a-Mg0.63Si0.3La0.07Ox
functional: ML-r2SCAN
remark: a learned potential made the glass
formation energy: -2.99 eV/atom

tetragonal ZrNbN (P4/nmm)
functional: ML-HSE06
estimated band gap: 0.00 eV

monoclinic Y8Be2S (C2/m)
functional: ML-r2SCAN
formation energy: -0.34 eV/atom

Y2Zn2Si3 (P-3m1), Zn and Si on each other's sites, charge: 0
functional: ML-r2SCAN
energy to exchange two nearby atoms: 0.80 eV

orthorhombic TaCo6Al5 (Immm), (001) surface plane
functional: ML-RPBE
adsorption energy of H by RPBE: -0.51 eV

Bi2O3(11-1)/Ba2ZnBi2(010) interface
functional: ML-r²SCAN+rVV10
remark: this method failed a lab check
work of separation: 0.75 J/m²

MgZnSe2 (P3m1), Gd on Zn's site
functional: ML-HSE06
remark: further charges may be stable; 4f levels left out
transition level above valence band (+1/0): 2.78 eV

triclinic GaPO3Se (P1)
functional: ML-r2SCAN
static dielectric constant: 5.91